Machine-learning estimates, not calculations

With surrogate HSE06, we obtain for the first-neighbour pair formed by Zr at a site normally held by Al and an interstitial N atom in α-Al2O3 a binding energy (attraction positive) for Zr_Al(0) + N_i(-1) → Zr_Al–N_i(-1) of 0.96 eV.